# Properties predicted by machine learning

[ML-DFT (r2SCAN)] Al3 Ge1 Sr2 [No. 166]: root-mean-square Fermi velocity = 6.90 ×10⁵ m/s
[ML-DFT (r2SCAN)] Al8 Ca3 Ir3 [No. 12]: root-mean-square Fermi velocity = 4.37 ×10⁵ m/s